Na2InSn3Se9 (I222, #23) | ML-r²SCAN+rVV10 | hole mass 3.00 m_e
CsInSnCl6 (P312) | ML-r²SCAN+rVV10 | hole mass 16.8 m_e
Sn2(PO4)2(SO4) (Cc, #9) | ML-r²SCAN | hole mass 7.0 m_e
BaCaIn6Si2Ru2O15 (R-3) | ML-r²SCAN | hole mass 7.8 m_e
(OH4)(O3) (Pmna, #53) | ML-r²SCAN+rVV10 | hole mass 3.6 m_e
Sr10Ca15Re4Ni6O45 (P21/c) | ML-r²SCAN+U | hole mass 4.9 m_e
SnZrO3 (Pnma, #62) | ML-r²SCAN+rVV10 | hole mass 1.13 m_e
K4Rb2Mg2TaF15 (Cc) | ML-r²SCAN+rVV10 | hole mass 37 m_e
ZnTeO3 (Pbca) | ML-r²SCAN | hole mass 3.3 m_e
Ag2UW2S10 (Pnma, #62) | ML-r²SCAN | hole mass 2.42 m_e
Zn(BrO3)2 (P21, #4) | ML-r²SCAN | hole mass 5.6 m_e
KPt2Te3 (R-3m, #166) | ML-r²SCAN+rVV10 | hole mass 0.82 m_e
cubic perovskite RbPdF3 | ML-r²SCAN | hole mass 1.07 m_e
C10H12I8N2Te (P2, #3) | ML-r²SCAN+rVV10 | hole mass 1.65 m_e
C10H13BrN2O4 (P21, #4) | ML-r²SCAN+rVV10 | hole mass 8.5 m_e
C10H6O4 (Fdd2, #43) | ML-r²SCAN+rVV10 | hole mass 5.5 m_e
MnMoO4 (C2/m, #12) | ML-r²SCAN+U+rVV10 | mean hole mass 5.5 mₑ
Ca2Cr2Ga2Fe2Sn2O13 (Pc, #7) | ML-r²SCAN+U | hole mass 16.1 m_e
Cs2RbAl3CuF14 (P-1, #2) | ML-r²SCAN | hole mass 44 m_e
Ac2MnZnO6 (C2/m, #12) | ML-r²SCAN+U | hole mass 1.26 m_e
Ba11Nb6S28 (P1, #1) | ML-r²SCAN+rVV10 | hole mass 3.4 m_e
Ra3SrPo4 (Cmmm, #65) | ML-r²SCAN | hole mass 0.69 m_e
CoNi5TeP6S24O2 (P-1, #2) | ML-r²SCAN+U | hole mass 6.4 m_e
BaSiAs2 (I-42d, #122) | ML-r²SCAN+rVV10 | hole mass 0.36 m_e
SrLa3LuSi3O13 (P21, #4) | ML-r²SCAN | hole mass 7.3 m_e
Rb2LiYCl6 (P1, #1) | ML-r²SCAN+rVV10 | hole mass 5.0 m_e
BaAu2O4 (Cmmm) | ML-r²SCAN+rVV10 | hole mass 1.75 m_e
Na2PbF6 (P-31m, #162) | ML-r²SCAN | hole mass 14.1 m_e
K2MgZrSe4 (P2/m) | ML-r²SCAN+rVV10 | hole mass 0.73 m_e
Tl2PuAg2Se4 (C2/m, #12) | ML-r²SCAN+rVV10 | hole mass 1.10 m_e
NaCsZrSeS2 (Cmcm) | ML-r²SCAN | hole mass 0.75 m_e
LaCrSe3 (Pnma, #62) | ML-r²SCAN | hole mass 0.48 m_e